| Compound | Symmetry | Method | Result |
|---|---|---|---|
| AuMn3V12 | Pmmm, No. 47 | ML-DFT-r2SCAN | volume 13 Å³/atom |
| Br2H8IrP4 | P-1, No. 2 | ML-r2SCAN+rVV10 shifted to the HSE06 gap | estimated onset above band gap 0.15 eV |